ML-r²SCAN with HSE06 band edges predicts that InP(001) contacted by YB12 (remark: this method failed a lab check) has an electron injection barrier of 0.2 eV.

ML-r²SCAN with HSE06 band edges gives Ga2AsSb(001) contacted by Zr2Cu (remark: this method failed a lab check) an electron injection barrier of 0.0 eV.

ML-r²SCAN with HSE06 band edges gives Ge(001) contacted by CaBi2 (remark: this method failed a lab check) an electron injection barrier of 0.3 eV.

ML-r²SCAN with HSE06 band edges gives GaN(10-10) contacted by LaZn4 (remark: this method failed a lab check) an electron injection barrier of 1.0 eV.

ML-r²SCAN with HSE06 band edges gives c-BN(001) contacted by Rh2Sn (remark: this method failed a lab check) an electron injection barrier of 3.7 eV.

ML-r²SCAN with HSE06 band edges gives SiGe(001) contacted by NbRh (remark: this method failed a lab check) an electron injection barrier of 0.7 eV.

ML-r²SCAN with HSE06 band edges predicts that NiSb2 on c-BN(110) (remark: this method failed a lab check) has an electron injection barrier of 2.6 eV.

ML-r²SCAN with HSE06 band edges predicts that N-terminated diamond(110) contacted by CaBi2 (remark: this method failed a lab check) has an electron injection barrier of 2.3 eV.

ML-r²SCAN with HSE06 band edges predicts that AlGaSb2(001) contacted by MoRh3 (remark: this method failed a lab check) has an electron injection barrier of 0.6 eV.

ML-r²SCAN with HSE06 band edges predicts that IrSn on CdTe(001) (remark: this method failed a lab check) has an electron injection barrier of 0.4 eV.

ML-r²SCAN with HSE06 band edges predicts that AlN(0001) contacted by MgGa2 (remark: this method failed a lab check) has an electron injection barrier of 2.6 eV.

ML-r²SCAN with HSE06 band edges predicts that NiB on Ga2AsP(001) (remark: this method failed a lab check) has an electron injection barrier of 1.1 eV.

ML-r²SCAN with HSE06 band edges gives Ti2N on CdTe(001) (remark: this method failed a lab check) an electron injection barrier of 0.4 eV.

ML-r²SCAN with HSE06 band edges gives Si(111) contacted by RhSb, with La segregated at the interface (remark: this method failed a lab check) an electron injection barrier of 0.5 eV.

ML-r²SCAN with HSE06 band edges gives Si(001) contacted by MoP (remark: this method failed a lab check) an electron injection barrier of 0.5 eV.

ML-r²SCAN with HSE06 band edges predicts that Co2Si on AlN(10-10) (remark: this method failed a lab check) has an electron injection barrier of 2.8 eV.